# ML estimates for materials that may not exist (not simulated directly)

When RbZn2(BO3)F2 (P-1) (at 300 K) is calculated with ML-r2SCAN meta-GGA, the phonon thermal conductivity of the isotopically pure crystal is 1.12 W/mK.
When the In0.5Ga0.5As0.9375Sb0.0625–ZnTe heterointerface, (001) orientation, at the in-plane lattice constant of AlP0.3125Sb0.6875 is calculated with ML-HSE06 + SOC (remark: this method failed a lab check), the ΔEv (first layer relative to the second layer) is 0.08 eV.
We ran ML-r2SCAN meta-GGA on Ti2ON2F (Fmmm) and found that its shear modulus is 76 GPa.
We ran ML-r2SCAN+rVV10 on CsNaAlGe2N (P-1, #2) and found that its εs is 12.2.
We ran ML-r2SCAN meta-GGA on Tc4Ni15Mo7 (P4/mmm) and found that its formation enthalpy is -0.02 eV/atom.
We ran ML-r2SCAN meta-GGA on the Zr5Pb3/SiGe(001) contact and found that its specific interface energy γi is -0.18 J/m².
We ran ML-r2SCAN meta-GGA on Gd4Lu3ScO12 (R3, #146) (300 K) and found that its phonon thermal conductivity of the isotopically pure crystal is 6.8 W/mK.
When Cs4(O2)6Br (Im-3, #204) is calculated with ML-r2SCAN meta-GGA, the shear modulus is 7.3 GPa.
We ran ML-r2SCAN on a learned potential's paths on Mg_i diffusion in MgSO3 (magnesium sulphite) (Pnma, #62) (ion charge: 2, path: the easiest) and found that its activation energy for migration is 0.55 eV.
We ran ML-HSE06 + SOC on the Ge–MgSSe (Se fraction 0.6875) heterointerface, (001) orientation, at the in-plane lattice constant of InP (remark: this method failed a lab check) and found that its ΔEv (first layer relative to the second layer) is 2.42 eV.
We ran ML-GW (G₀W₀@r2SCAN) on Rb2Na7MgAsS7 (P-3, #147) and found that its estimated band gap is 3.73 eV.
We ran ML-r2SCAN with HSE06 band edges on O vacancy in Si3SnO8 (P2) (in the growth that favours it most) (remark: further charges may be stable) and found that its formation energy with the Fermi level at midgap is 1.97 eV.